# ML estimates for known or invented materials

With ML-r²SCAN, we obtain for Mg2Au2Sn (P4/mbm) a volume of 19.8 Å3/atom.

With ML-r²SCAN, we obtain for GaAgAl₆ (P4/mmm) a Pugh's ratio B/G of 2.97.

Calculations on LiCa₃OsSe₆ (R3̄c) with ML-r2SCAN and HSE06 yield an ionic dielectric constant of 10.4.

Calculations on Sc₂ZrRu₃ (P4/mmm) with ML-r²SCAN yield a reflectance at a wavelength of 650 nm of 45.0 %.

Calculations on Li₅PdO₂Br (P4/mmm) with ML-r2SCAN + SOC yield a hole-band spin splitting of 0.00 meV.

With ML-r2SCAN+rVV10, we obtain for Fm3̄m Al(100) deposited on P3̄m1 SrZn₂As₂(0001) an interfacial dipole of 0.01 eV.

With ML-r²SCAN, we obtain for Y₄SnAs₂Te (P2/m) a shear sound velocity of 2.73 km s⁻¹.

With ML-r²SCAN, we obtain for KMoS2 (P2/m) a C66 of 43.0 GPa.

Calculations on inverse spinel CdIn₂S₄ (Imma) with ML-r²SCAN yield a polaron binding energy for electrons of 17 meV.

Calculations on Zr₃NiBi (P2₁/m) with ML-r²SCAN yield a reflectance at a wavelength of 450 nm of 46.1 %.

Calculations on Ho₃NbGa₂Bi₆O₂₁ (P4̄) with ML-r2SCAN+U and PBEsol+U yield a largest squared electromechanical coupling factor for thickness-shear vibration of 5.3 %.

With ML-r2SCAN+rVV10, we obtain for Pm3̄m YPd₃(111) deposited on P4/nmm LaCuOSe(101) an interfacial dipole of 0.65 eV.

Calculations on Ac₄N₂Se₃ (Pnma) (at T = 300 K) with ML-r2SCAN+rVV10 yield a κL along c of 1.42 W/m-K.

Calculations on ZnHfWO₆ (P4₂nm) with ML-r²SCAN yield a longitudinal g_max of 2 mV m/N.

Calculations on Sc2AuGa3 (Fmmm) with ML-r²SCAN yield an ε2^inter(3 eV) of 15.6.

With ML-r²SCAN, we obtain for AsMg₂DyO₆ (R3) (at T = 300 K) a κL of 7.5 W/m-K.

Calculations on CaMg₅ (P6/mmm) with ML-r²SCAN yield a colour parameter L* of 91.3.

Calculations on Ba₂YCu₅Se₆ (C2/m) (at T = 300 K) with ML-r²SCAN yield a median heat-carrier speed of 1.93 km s⁻¹.

With ML-r2SCAN+U, we obtain for RhSbO4 (Pbcn) (at 300 K) a phonon frequency below which 90% of the heat is carried of 201 cm^-1.

With ML-r²SCAN, we obtain for Ba₄Pt₂Y (I4̄2d) an AU of 0.46.

With ML-r2SCAN+rVV10, we obtain for Mn₃RbPt₈ (R3m) a C13 of 101 GPa.

Calculations on V₉Ga₃AgPoRu₆ (Pm) with ML-r²SCAN yield a reflectance at a wavelength of 633 nm of 58.6 %.

With ML-r²SCAN, we obtain for Ag₆Au₂Sc (C2/m) a bare Drude plasma energy of 5.26 eV.

Calculations on Ti6ZnSiSn2Mo (P3m1) with ML-r²SCAN yield a magnetic polarization J of 0.021 T.